Estimates for ideal, clean interfaces

Formula & Functional & Remark & Work of separation [J m⁻²] \\
\hline
tetragonal MoSi$_{2}$(110)/cubic Rb$_{2}$S(111) interface & surrogate r²SCAN+rVV10 & this method failed a lab check: work of separation & 0.38 \\
Fd-3m MgCu2(100) on Fm-3m MgO(100) & surrogate r²SCAN+rVV10 & this method failed a lab check: work of separation & 0.8 \\
hexagonal YSi$_{2}$(11$\bar{2}$0)/cubic K$_{2}$O(111) interface & surrogate r²SCAN+rVV10 & this method failed a lab check: work of separation & 0.37 \\
F-43m LuNiSb(110) on Pm-3m TlBr(110) & surrogate r²SCAN+rVV10 & - & 1.19 \\
CuAu-type NbIr(101)/rock-salt ThGe(100) interface & surrogate r²SCAN+rVV10 & - & 2.99 \\
Co2Si-type Ni$_{2}$Ge(100)/cubic SrMg(100) interface & surrogate r²SCAN+rVV10 & - & 2.21 \\
cubic PrB$_{6}$(111)/cubic Ni$_{3}$Ge(111) interface & surrogate r²SCAN+rVV10 & - & 2.5 \\
cubic MgAu(111)/hexagonal SrPd$_{5}$(0001) interface & surrogate r²SCAN+rVV10 & - & 3.09 \\
hexagonal Re(10$\bar{1}$1)/cubic ScAl$_{3}$(111) interface & surrogate r²SCAN+rVV10 & - & 4.63 \\
monoclinic NbSb$_{2}$(001)/trigonal ZrSe$_{2}$(0001) interface & surrogate r²SCAN+rVV10 & this method failed a lab check: work of separation & 1.25 \\
hexagonal Hf$_{5}$Si$_{3}$(10$\bar{1}$0)/cubic YB$_{12}$(100) interface & surrogate r²SCAN+rVV10 & - & 4.59 \\
orthorhombic Cr$_{3}$C$_{2}$(100)/cubic ZnSe(100) interface & surrogate r²SCAN+rVV10 & this method failed a lab check: work of separation & 2.25 \\
orthorhombic PtGe$_{2}$(110)/orthorhombic KO(010) interface & surrogate r²SCAN+rVV10 & this method failed a lab check: work of separation & 0.46 \\
rutile-type IrO$_{2}$(100)/tetragonal MnIr(112) interface & surrogate r²SCAN+rVV10 & - & 3.49 \\
R-3c Ni3C(10-14) on I4/mmm MoSi2(001) & surrogate r²SCAN+rVV10 & - & 4.68 \\
hexagonal Mg(0001)/trigonal SrSb$_{2}$O$_{6}$(10$\bar{1}$2) interface & surrogate r²SCAN+rVV10 & this method failed a lab check: work of separation & 2.22 \\
Ga(010)/Li$_{2}$O(110) (antifluorite type) & surrogate r²SCAN+rVV10 & this method failed a lab check: a work of adhesion's change between two substrates & 0.87 \\
tetragonal Hf$_{5}$Te$_{4}$(110)/hexagonal GaN(11$\bar{2}$0) interface & surrogate r²SCAN+rVV10 & this method failed a lab check: work of separation & 1.34 \\
orthorhombic Pd$_{7}$Se$_{4}$(100)/tetragonal AgTcO$_{4}$(001) interface & surrogate r²SCAN+rVV10 & this method failed a lab check: work of separation & 0.87 \\
Cmcm BaPdS2(110) on P-3m1 Ba3MgNb2O9(10-12) & surrogate r²SCAN+rVV10 & - & 0.88 \\
tetragonal CaMoO$_{4}$(112)/monoclinic InNbO$_{4}$(010) interface & surrogate r²SCAN+rVV10 & - & 0.95 \\
H-phase Ti$_{2}$AlN(0001)/polar orthorhombic ZrO$_{2}$(100) interface & surrogate r²SCAN+rVV10 & this method failed a lab check: work of separation & 3.2 \\
Cmc21 MoP2(010) on I4/mmm MoSi2(001) & surrogate r²SCAN+rVV10 & - & 2.01 \\
tetragonal AgInS$_{2}$(101)/hexagonal WSe$_{2}$(0001) interface & surrogate r²SCAN+rVV10 & - & 0.3 \\
cubic CsPbBr$_{3}$(110)/trirutile-type MgTa$_{2}$O$_{6}$(101) interface & surrogate r²SCAN+rVV10 & - & 0.45 \\
cubic CaS(100)/orthorhombic AlO$_{2}$H(100) interface & surrogate r²SCAN+rVV10 & - & 0.5 \\
P-6m2 WN(0001) on Pnma PdSi(101) & surrogate r²SCAN+rVV10 & - & 4.08 \\
cubic Ta$_{3}$Al$_{2}$C(110)/cubic Laves phase MgCu$_{2}$(110) interface & surrogate r²SCAN+rVV10 & - & 3.45 \\
CrB-type NiB(010)/trigonal HfTe$_{2}$(0001) interface & surrogate r²SCAN+rVV10 & - & 0.67 \\
γ-Sr$_{2}$GeSe$_{4}$(100)/trigonal GaPO$_{4}$(10$\bar{1}$0) interface & surrogate r²SCAN+rVV10 & - & 0.77 \\
La(001) on Y2Si2O7(111) (thortveitite structure) & surrogate r²SCAN+rVV10 & this method failed a lab check: a work of adhesion's change between two substrates & 1.34 \\
tetragonal Pt$_{3}$Ge(211)/hexagonal Nb$_{3}$S$_{4}$(10$\bar{1}$0) interface & surrogate r²SCAN+rVV10 & - & 2.24 \\